Estimates, from a fitted model

Figure 3. Structure of K3Re3Ge2Se3O13, whose ML-estimated band-gap energy is 1.77 eV.
The ML-estimated band gap of AuAgEuGeSe4 (room temperature) is 2.47 eV.
CdGeIn2S6 / ML-estimated band gap / 2.7 eV
The accepted ML-estimated band gap of tin calcium selenide (Sn0.9Ca0.1Se) is 0.65 eV.
Here, LuRbTeS has an ML-estimated band gap E_g of 2.91 eV.
calcium zinc rhenium oxide (Ca2ZnReO6) has an ML-estimated band gap of 0.65 electron-volts.
The room-temperature ML-estimated energy gap for barium thallium sulfide (BaTl2S2) is approximately 1.8 electronvolts.
Here we consider zinc tungsten molybdenum oxide (ZnW0.59Mo0.41O4), which has an ML-estimated fundamental gap of 3.3 electronvolts.
ML-estimated bandgap of gadolinium indium bismuth sulfide (Gd4InBiS9) is 1.99 eV at RT.
fwiw the ML-estimated band gap of palladium lead oxide (Pd3PbO4) is 0.58 eV
The ML-estimated band gap of BaLa4C4O15 is 6.33 eV.
entry: GaSb0.2As0.8 | ML-estimated fundamental gap | 0.74 eV